These calculated values have been blurred a little, so none is exact

- baddeleyite-type HfO$_2$, pair made of a Si-for-Hf substitution and a N-for-O substitution (Si$_\text{Hf}$–N$_\text{O}$): approximate HSE06 hybrid DFT (remark: N_O–Si_Hf(+4) has rearranged away from the named sites) association energy ((N$_\text{O}$-Si$_\text{Hf}$)$^{••••}$ formed from N$_\text{O}^{••••}$ + Si$_\text{Hf}^{×}$, energy released on pairing) 2.49 eV